At the ML-r²SCAN level, Fe15RuP64 (C2) (temperature: 300) shows a mean lattice thermal conductivity with one isotope of each element at 300 K by the Boltzmann equation in r2SCAN of 25.0 W/(m K). At the ML-r²SCAN level, Ca₃Sb₂ (Ia3̄) shows a mean lattice thermal conductivity with one isotope of each element at 300 K by the Boltzmann equation in r2SCAN of 2.59 W/(m K). At the ML-r²SCAN level, Ga₅O₁₂Y₃ (Ia3̄d) (T/K = 300) shows an isotopically pure lattice thermal conductivity of 8.2 W/(m K). At the ML-r²SCAN level, Cd₂GeO₄ (P4₃22) shows a mean lattice thermal conductivity with one isotope of each element at 300 K by the Boltzmann equation in r2SCAN of 5.7 W/(m K). According to ML-r2SCAN+rVV10, CaMgO2 (C2/m) (at 300 K) has an isotopically pure lattice thermal conductivity of 11.2 W/(m K). At the ML-r²SCAN level, IrO₄₇Zr₂₄ (P1) (temperature: 300) shows a mean lattice thermal conductivity with one isotope of each element at 300 K by the Boltzmann equation in r2SCAN of 4.8 W/(m K). At the ML-r2SCAN+rVV10 level, Al₂CS (I4̄2d) shows a mean lattice thermal conductivity with one isotope of each element at 300 K by the Boltzmann equation in r2SCAN of 63 W/(m K). According to ML-r²SCAN, GeLiSSe (P2₁) (temperature: 300) has a mean lattice thermal conductivity with one isotope of each element at 300 K by the Boltzmann equation in r2SCAN of 2.45 W/(m K). At the ML-r2SCAN+U level, Li₂O₂Pd (Immm) (T/K = 300) shows an isotopically pure lattice thermal conductivity of 22.8 W/(m K). At the ML-r²SCAN level, Ba₂MoO₅ (I4mm) (T/K = 300) shows an isotopically pure lattice thermal conductivity of 1.64 W/(m K). At the ML-r²SCAN level, FO₃TaZn (P1̄) (T/K = 300) shows an isotopically pure lattice thermal conductivity of 3.15 W/(m K). According to ML-r2SCAN+rVV10, Al₂P₄SiZn (Pc) has a mean lattice thermal conductivity with one isotope of each element at 300 K by the Boltzmann equation in r2SCAN of 32.0 W/(m K). According to ML-r²SCAN, monoclinic Ca₂Nb₂O₇ (temperature: 300) has a mean lattice thermal conductivity with one isotope of each element at 300 K by the Boltzmann equation in r2SCAN of 2.25 W/(m K). At the ML-r²SCAN level, Be₂Po₃Zn (Fdd2) (temperature: 300) shows a mean lattice thermal conductivity with one isotope of each element at 300 K by the Boltzmann equation in r2SCAN of 10.4 W/(m K). At the ML-r²SCAN level, BaIInO₆ (P3̄1c) shows a mean lattice thermal conductivity with one isotope of each element at 300 K by the Boltzmann equation in r2SCAN of 4.2 W/(m K). According to ML-r²SCAN, SrClF (P4/nmm) (at 300 K) has an isotopically pure lattice thermal conductivity of 3.3 W/(m K).